| Crystal | Functional | Remark | Energy of formation [eV per atom] |
|---|---|---|---|
| melt-quenched amorphous Sr₁₅.₉Si₁₂.₆Al₁₂.₂O₅₉.₃ | ML-DFT-r2SCAN | a learned potential made the glass | -3.18 |
| melt-quenched amorphous Sc₁₅.₉Si₁₅.₂La₅.₉O₆₃ | ML-DFT-r2SCAN | a learned potential made the glass | -3.38 |
| melt-quenched amorphous Si₁₅.₂Ta₁₀.₉Al₄.₃Sr₂.₆O₆₆.₉ | ML-DFT-r2SCAN | a learned potential made the glass | -3.00 |
| melt-quenched amorphous Si₃₁.₉Y₁.₇O₆₆.₄ | ML-DFT-r2SCAN | a learned potential made the glass | -2.95 |